Properties predicted by machine learning for possibly hypothetical materials

Pd₈Mo₅V₂Ta₅ in P4/m, (2 0 1) surface | ML-DFT-r2SCAN | surface energy: 2.48 J/m2